These calculated values have been blurred a little, so none is exact

monoclinic O2Zr (P21/c, monoclinic), chlorine–hafnium complex (Cl_O–Hf_Zr) / approximate DFT-HSE06 / Eb ((Cl_O-Hf_Zr) (q = -1) formed from Cl_O (q = -1) + Hf_Zr (q = 0), positive means attraction) -0.29 eV
diamond cubic Si (Fd-3m), interstitial Li next to interstitial O / approximate DFT-HSE06 / Eb ((Li_i-O_i) (q = +1) formed from Li_i (q = +1) + O_i (q = 0), positive means attraction) 0.2 eV
hafnium oxide HfO2 (Pca21, orthorhombic), lanthanum–tantalum complex (La_Hf–Ta_Hf) / approximate DFT-HSE06 (remark: some electrons of La_Hf–Ta_Hf(-5) may be the host's own; La_Hf–Ta_Hf(-5) may not be converged; some electrons of Ta_Hf(-4) may be the host's own) / Eb ((La_Hf-Ta_Hf) (q = -5) formed from La_Hf (q = -1) + Ta_Hf (q = -4), positive means attraction) -0.18 eV
cubic Y2O3 (Ia-3), Ca on Y's site next to a vacancy of O / approximate DFT-HSE06 (remark: the host may rearrange around Ca_Y(+1)) / Eb (Fermi level at the host's own trapped hole's level, positive means attraction) 0.4 eV
alpha-quartz O2Si (P3221, trigonal), gallium–hydrogen complex (Ga_Si–H_i) / approximate DFT-HSE06 / Eb ((Ga_Si-H_i) (q = -2) formed from Ga_Si (q = -1) + H_i (q = -1), positive means attraction) -1.46 eV
rutile O2Sn, indium–indium complex (In_Sn–In_Sn) / approximate DFT-HSE06 / Eb ((In_Sn-In_Sn) (q = -1) formed from In_Sn (q = -1) + In_Sn (q = 0), positive means attraction) 0.2 eV
beta-N4Si3 (P63/m, hexagonal), aluminum–titanium complex (Al_Si–Ti_Si) / approximate DFT-HSE06 / Eb ((Al_Si-Ti_Si) (q = -1) formed from Al_Si (q = -1) + Ti_Si (q = 0), positive means attraction) -0.32 eV